ML estimates for known or invented materials (not first-principles results).

When the LaxBi1−xInO3 (x = 0.5)/LaAlO3 interface, strained to CaZrO3 (001) is calculated with an ML model of a dielectric-dependent hybrid + spin-orbit coupling (remark: this method failed a lab check), the CBO (second layer − the first layer) is 0.7 eV.
We ran ML-HSE06 + spin-orbit coupling on the GaAs/Al0.375Ga0.625As0.25P0.75 interface, strained to Ge (110) (remark: this method failed a lab check) and found that its CBO (second layer − the first layer) is 0.2 eV.
We ran ML-r²SCAN on NaInGe2N4 (Pmn21) and found that its isotopically pure average lattice thermal conductivity at 300 K (r2SCAN, BTE) is 30 W m-1 K-1.
We ran ML-r²SCAN on Rh8Al3Ge5 (R3) and found that its predicted E_gap is 0.0 eV.
When Ba6Mn4Cu9Si14 (Fmmm) is calculated with ML-r²SCAN, the free-carrier plasma frequency is 2.2 eV.
We ran ML-r2SCAN with HSE06 band edges on GaN(000-1) with a Pt5Ga3 overlayer (remark: this method failed a lab check) and found that its Schottky barrier Φn is 1.3 eV.
When Ir2CoO7 (P21/c) is calculated with ML-r2SCAN+rVV10, the predicted E_gap is 0.0 eV.
We ran ML-r²SCAN on Y5Th2Mn15Al3 (Fm-3m) and found that its predicted E_gap is 0.0 eV.
When the AlxGa1−xAs (x = 0.875)/InAs interface, strained to GaAs (001) is calculated with ML-HSE06 + spin-orbit coupling (remark: this method failed a lab check), the VBO (first layer − the second layer) is -0.8 eV.
When V11Ge9Se20 (I-4) is calculated with ML-r²SCAN, the shear modulus is 47 GPa.
We ran ML-RPBE on a (10-17)-oriented MgIn2As2 surface (R-3m) and found that its RPBE Ead(OH) is -0.5 eV.
When melt-quenched amorphous In39Ge22Se39 is calculated with ML-r2SCAN+rVV10 (remark: a learned potential made the glass), the mass per unit volume is 5.7 g cm⁻³.
We ran ML-r²SCAN on a (001)-oriented Li4Ta5Nb5N16 surface (P2/m) and found that its E_surf is 1.0 J/m².
We ran ML-r2SCAN+rVV10 on the MoCdTeO6 bilayer (remark: this method failed a lab check) and found that its work of adhesion is 0.55 J/m².
When the (21-30) surface of LaIr3Zn2 (P6/mmm) is calculated with ML-r²SCAN, the r²SCAN ΔE_ads(H) is -1.0 eV.
When a (102)-oriented Pt3SnO8 surface (P2/m) (from the bulk band edges) is calculated with ML-HSE, the ionization potential (IP) is 8.0 eV.
We ran ML-r2SCAN+rVV10 on the Ag–Mg antisite pair in TlAg8Mg16Ga7S32 (P-42m) (charge: 0) and found that its close anti-site pair energy is 0.1 eV.
When Ca6FeCoO8 (Cm) is calculated with ML-r²SCAN, the effective hole mass is 14 m₀.
We ran ML-r2SCAN+rVV10 on P6/mmm TiB2(10-11) on Fm-3m PtIn2(110), fit 2 (remark: this method failed a lab check) and found that its interfacial work of separation is 2.3 J/m².
We ran ML-r²SCAN on Ta4Si4B3Mo4C (P-4m2) and found that its B0 is 262 GPa.
When an AlAu gate electrode on a-SiO2 is calculated with ML-r²SCAN (remark: a learned potential made the glass; this method failed a lab check), the effective workfunction Φ_eff is 4.2 eV.
When Tl5As2O10F (C2/m) is calculated with ML-r²SCAN, the electron band mass is 0.6 m₀.
We ran ML-r2SCAN+D4 on SiNCl (Pca21) and found that its ΔEf is -1.4 eV atom⁻¹.
When tetragonal Th2N2Te(101) grown on perovskite YScO3(001), fit 2 is calculated with ML-r2SCAN+rVV10 (remark: this method failed a lab check), the interfacial work of separation is 1.3 J/m².